Calculated results with some random noise added

HfO2 [Pca21], interstitial H atom in the first coordination shell of an interstitial O atom by approximate HSE06 => transition level above valence band (-1/-3) 4.7 eV